Approximate values from a learned model for known or invented materials

According to ML-r2SCAN, SrY₅Zn₆ (space group #65) has an Im ε_inter at ħω = 5 eV of 4.88. According to ML-r2SCAN, NiPd₂Te₂ (space group #72) has an Im ε_inter at ħω = 5 eV of 6.01.